ML estimates for real and hypothetical materials:

[ML-r²SCAN+rVV10] amorphous 50Al2O3·34B2O3·16La2O3 (remark: a learned potential made the glass): elastic modulus = 90 GPa
[ML-r2SCAN] Ag3YZn [P21/m, monoclinic], neutral vacant Y site, in the yttrium-rich limit: defect formation energy = 2.6 eV
[an ML model of the study of adsorption in HSE06 (starting from r²SCAN's structures)] V14MoAl [P4/mmm], (102) surface: hybrid-DFT (HSE06) adsorption energy for *S = -3.6 eV
[ML-r²SCAN+rVV10] Ba2GeO6Pd [Fm-3m, cubic], (110) surface: E_surf = 1.2 J m⁻²
[ML-r2SCAN] Ba2Cu3S6V [C2/c, monoclinic]: ion-clamped dielectric constant = 7.8
[an ML model of the study of adsorption in HSE06+D4 (starting from r²SCAN+rVV10's structures)] Ag2HgTm2 [P4/mbm, tetragonal], (201) surface: E_ads(O) from HSE06+D4 = -2.8 eV
[ML-r²SCAN+rVV10] amorphous Si17Sb32Te38Se13 (remark: a learned potential made the glass): E_form = 0.0 eV/atom
[ML-r²SCAN+rVV10] CaO12Sr3Ti4 [Cmce, orthorhombic]: r2SCAN-BTE orientationally averaged lattice thermal conductivity at room temperature in the isotopically pure limit = 3.1 W m⁻¹ K⁻¹
[ML-r²SCAN+rVV10] BiAs [P42/mnm], (211) surface: E_surf = 0.4 J m⁻²
[ML-HSE06 + spin-orbit coupling] Si0.53125Ge0.40625Sn0.0625/Si1−xGex (x = 0.75) interface, coherently strained to (001)-oriented Si0.5Ge0.5 (remark: this method failed a lab check): conduction band offset Ec(second layer) − Ec(first layer) = 0.1 eV
[ML-r2SCAN] Ge(100) covered by PtSn4: interfacial energy = 0.6 J m⁻²
[ML-RPBE] Ge2Si6SnTe6 [P-6m2, hexagonal], (30-31) surface: DFT-RPBE adsorption energy E_ads of N = 0.0 eV
[ML-HSE06] yttrium gallium borate (YGa3(BO3)4) [R32, rhombohedral]: predicted electronic band gap = 6.8 eV
[ML-r2SCAN] amorphous Hf36La32Cu27Y5 oxide (remark: a learned potential made the glass): static dielectric constant ε0 = 21
[ML-r²SCAN+rVV10 with HSE06 band edges] 1L WSe2/ZrSiTe interface (remark: this method failed a lab check): n-type Schottky barrier = 1.4 eV
[ML-HSE06] N3Sc2Y [P-3m1, trigonal], In-on-N substitution (remark: further charges may be stable): (-/0) thermodynamic transition level above the valence band edge = 1.0 eV
[ML-r2SCAN] AgBi2CsRb4 [I4/mmm, tetragonal], (100) surface, from the bulk band edges: ionization potential (IP) = 2.0 eV
[ML-r²SCAN+U and HSE06] F15Fe3Li7Mn [R3c, rhombohedral]: εs = 9
[ML-HSE06] LiTi2SiSO6 [P1], N on O's site (remark: further charges may be stable): (-/0) thermodynamic transition level above the valence band edge = 0.8 eV
[ML-r2SCAN] Tb2PtGe3 [Fmmm]: ΔEf = -1.0 eV/atom
[ML-r2SCAN] H-terminated diamond(100) covered by SrSi: interfacial energy = 0.7 J m⁻²
[ML-r²SCAN+rVV10] bilayer PtTeSe (remark: this method failed a lab check): work of separation = 0.39 J m⁻²
[ML-r²SCAN+rVV10] Al2Se2Te [P21/c, monoclinic]: conduction-band effective mass = 0.6 m₀
[ML-r²SCAN+rVV10] Al8Cl7IS8 [Pca21, orthorhombic]: ΔEf = -1.4 eV/atom